Surrogate-model predictions

With surrogate r2SCAN+rVV10, we obtain for the MgAu(100)/TbTe(100) interface an ideal work of separation (W_sep) of 1.26 J/m2.
With surrogate r2SCAN+rVV10, we obtain for the AlInP2(100) [zincblende (110)]/Bi2GeO5(100) interface an ideal work of separation (W_sep) of 1.77 J/m2.
Calculations on the RbNdS2(10-14)/SrF2(110) interface with surrogate r2SCAN+rVV10 yield an ideal work of separation (W_sep) of 0.74 J/m2.
With surrogate r2SCAN+rVV10, we obtain for the ScSb(100)/orthorhombic SrZrO3(010) interface (remark: this method failed a lab check: work of separation) an ideal work of separation (W_sep) of 1.34 J/m2.
With surrogate r2SCAN+rVV10, we obtain for the Fe3O4(111)/Ag(111) interface an ideal work of separation (W_sep) of 1.38 J/m2.
Calculations on the BaO2(110)/Ba2ZnSb2(110) interface with surrogate r2SCAN+rVV10 yield an ideal work of separation (W_sep) of 0.51 J/m2.
With surrogate r2SCAN+rVV10, we obtain for the Be(10-10)/Nb5Se4(100) interface an ideal work of separation (W_sep) of 0.97 J/m2.
Calculations on the CuPd(110)/LaOBr(001) (matlockite type) interface with surrogate r2SCAN+rVV10 (remark: this method failed a lab check: a work of adhesion's change between two substrates) yield a separation work of 0.58 J/m2.
With surrogate r2SCAN+rVV10, we obtain for the ZrTe2(0001)/Ni3S2(10-11) interface an ideal work of separation (W_sep) of 0.54 J/m2.
With surrogate r2SCAN+rVV10, we obtain for Fd-3m ZrW2(110) on Pnma LaRhO3(100) (remark: this method failed a lab check: work of separation) an ideal work of separation (W_sep) of 4.94 J/m2.
With surrogate r2SCAN+rVV10, we obtain for the Sr(001)/Sc-ended ScB2(0001) (aluminium diboride type) interface (remark: this method has passed no lab check, and failed one on pairs that react) a separation work of 1.28 J/m2.
Calculations on Fddd TiSi2(111) on P63/mmc Lu(0001) with surrogate r2SCAN+rVV10 yield an ideal work of separation (W_sep) of 3.19 J/m2.
With surrogate r2SCAN+rVV10, we obtain for Fm-3m NiSi2(111) on I4/mmm Ca4P2O(001) (remark: this method failed a lab check: work of separation) an ideal work of separation (W_sep) of 1.03 J/m2.
Calculations on the LiGa(111)/Ti2AlN(0001) interface with surrogate r2SCAN+rVV10 yield an ideal work of separation (W_sep) of 2.49 J/m2.
With surrogate r2SCAN+rVV10, we obtain for the V2GaC(0001)/rhombohedral Al2O3(01-12) interface (remark: this method failed a lab check: work of separation) an ideal work of separation (W_sep) of 2.36 J/m2.
Calculations on F-43m CdS(110) on Pm-3m CsPbCl3(110) with surrogate r2SCAN+rVV10 yield an ideal work of separation (W_sep) of 0.43 J/m2.